Machine-learning estimates, not calculations

[estimated r2SCAN+rVV10] Pd(111) on top of VSi2(0001) (C40 type) (remark: this method has passed no lab check, and failed one on pairs that react): work of separation = 4.43 J/m²
[estimated r2SCAN+rVV10] hexagonal Ti3Al(10-10)/orthorhombic SrZnO2(001) interface (remark: this method failed a lab check: work of separation): work of separation = 3.4 J/m²
[estimated r2SCAN+rVV10] tetragonal CuAl2(211)/hexagonal Pm(0001) interface: work of separation = 2.71 J/m²
[estimated r2SCAN+rVV10] tetragonal Hf2Si(001)/hexagonal ScB2(10-11) interface: work of separation = 4.13 J/m²
[estimated r2SCAN+rVV10] cubic NbC(100)/cubic NdSe(100) interface: work of separation = 1.35 J/m²
[estimated r2SCAN+rVV10] cubic Pt(110)/orthorhombic MoP2(010) interface: work of separation = 3.27 J/m²
[estimated r2SCAN+rVV10] trigonal BaZnO2(01-12)/tetragonal CdGeAs2(101) interface: work of separation = 0.78 J/m²
[estimated r2SCAN+rVV10] orthorhombic Ru5Si3(010)/cubic CeO2(110) interface (remark: this method failed a lab check: work of separation): work of separation = 2.79 J/m²
[estimated r2SCAN+rVV10] Mg(0001) on top of CeO2(110) (fluorite type) (remark: this method failed a lab check: a work of adhesion's change between two substrates): work of separation = 1.85 J/m²
[estimated r2SCAN+rVV10] SiO2(101) (P4_12_12)/rhombohedral MnTiO3(0001) interface: work of separation = 1.91 J/m²
[estimated r2SCAN+rVV10] CuZn(110) on top of BaO-terminated BaSnO3(001) (cubic perovskite type) (remark: this method failed a lab check: a work of adhesion's change between two substrates): work of separation = 0.83 J/m²
[estimated r2SCAN+rVV10] hexagonal Be(10-10)/orthorhombic Cr3C(010) interface: work of separation = 5.23 J/m²
[estimated r2SCAN+rVV10] Al(001) on Al-ended Nb2AlC(0001) (211 MAX structure) (remark: this method has passed no lab check, and failed one on pairs that react): work of separation = 2.55 J/m²
[estimated r2SCAN+rVV10] P63/mmc Ti3AlC2(0001) on Pm-3m TlCl(110) (remark: this method failed a lab check: work of separation): work of separation = 1.84 J/m²
[estimated r2SCAN+rVV10] hexagonal Pt2Si3(0001)/trigonal Ba3MgNb2O9(11-20) interface (remark: this method failed a lab check: work of separation): work of separation = 1.3 J/m²
[estimated r2SCAN+rVV10] triclinic Bi4O7(010)/rhombohedral TlErS2(0001) interface: work of separation = 0.6 J/m²
[estimated r2SCAN+rVV10] RuAl(110) on Ga2O3(11−20) (corundum structure) (remark: this method failed a lab check: a work of adhesion's change between two substrates): work of separation = 2.46 J/m²
[estimated r2SCAN+rVV10] K(110) on top of Y2SiO5(001) (X2 oxyorthosilicate type) (remark: this method failed a lab check: a work of adhesion's change between two substrates): work of separation = 0.65 J/m²
[estimated r2SCAN+rVV10] cubic VN(100)/hexagonal WN(0001) interface: work of separation = 3.73 J/m²
[estimated r2SCAN+rVV10] cubic PdAs2(100)/cubic TiN(100) interface: work of separation = 1.6 J/m²
[estimated r2SCAN+rVV10] trigonal PtTe2(0001)/cubic GaP(111)B interface (remark: this method failed a lab check: work of separation): work of separation = 0.52 J/m²
[estimated r2SCAN+rVV10] cubic Cu3Au(110)/cubic Ge(100) interface (remark: this method failed a lab check: work of separation): work of separation = 2.24 J/m²
[estimated r2SCAN+rVV10] cubic V3Ge(100)/trigonal Nd2O2S(0001) interface (remark: this method failed a lab check: work of separation): work of separation = 1.71 J/m²
[estimated r2SCAN+rVV10] cubic ScAl3(110)/W(110) (Im-3m) interface: work of separation = 3.63 J/m²